Within ML-r²SCAN, Os8GaCr7Ba16O48 (space group No. 146) is found to have an effective mass of holes of 8.0 m0.
Within ML-r2SCAN+rVV10, non-crystalline Sc2O3–ZrO2 (50.4 mol% Sc2O3, 49.6 mol% ZrO2) (remark: a learned potential made the glass) is found to have a dens. of 4.49 g/cm3.
Within ML-r2SCAN+rVV10, the interface between antimony (0001) and Ti-ended 211 MAX-structured Ti2AlC (0001) (remark: this method failed a lab check) is found to have an ideal work of separation (W_sep) of 2.18 J/m^2.
Within ML-r2SCAN, from the Fermi surface, Mg3NiMn2 (space group No. 166) is found to have an average plasma frequency of 3.81 eV.
amorphous In45Zn33B22 oxide was studied in ML-r2SCAN+rVV10 (remark: a learned potential made the glass), where its elastic modulus (E) equals 94 GPa.
Ga on Si's site in Tb3CuSiSe7 (space group P63) was studied in ML-r2SCAN with HSE06 band edges (remark: further charges may be stable; 4f levels left out), where its (0/-1) CTL above the VBM equals 0.11 eV.
Within ML-r2SCAN+rVV10, 1L α-In2Se3 (octahedral indium down)/vanadium ditelluride is found to have a rigid work of separation of 0.26 J/m^2.
the titanium dioxide (101) [I4_1/amd]/cesium chloride (110) interface was studied in ML-r2SCAN+rVV10 with HSE06 band edges, where its band offset VBM(TiO2) − VBM(CsCl) equals -0.69 eV.
The (010) surface of CuBe2BS4 (space group Pmn21) was studied in ML-r2SCAN+rVV10, where its ionization energy equals 5.85 eV.
Within ML-HSE06 + SOC, the In0.125Ga0.875N/In0.0625Al0.1875Ga0.75N heterojunction, pseudomorphic on GaN(0001) (remark: this method failed a lab check) is found to have a band offset CBM(In0.0625Al0.1875Ga0.75N) − CBM(In0.125Ga0.875N) of 0.39 eV.
Within ML-r2SCAN+rVV10, 1L antimony telluride/bismuth (0001) is found to have a rigid work of separation of 0.34 J/m^2.
Within ML-r²SCAN, the (31-1) surface of Rb4MgCdPb2 (space group C2/m) is found to have a WF of 2.34 eV.
Within ML-r2SCAN+rVV10, the (012) face of AuLa4AsSe2 (space group No. 10) is found to have a WF of 2.90 eV.
The (Hf_Al + Al_Hf) defect complex in Hf3AlN5 (space group No. 8) (charge: 0) was studied in ML-r²SCAN, where its E_f (close antisite pair) equals 0.43 eV.
non-crystalline Ge8Sb6Te86 (at.%) was studied in an ML model of a learned potential, where its dens. equals 5.75 g/cm3.
non-crystalline Al2O3–ZrO2–TiO2–La2O3 (42.9 mol% Al2O3, 28.6 mol% ZrO2, 21.1 mol% TiO2, 7.5 mol% La2O3) was studied in ML-r2SCAN+rVV10 (remark: a learned potential made the glass), where its dens. equals 4.20 g/cm3.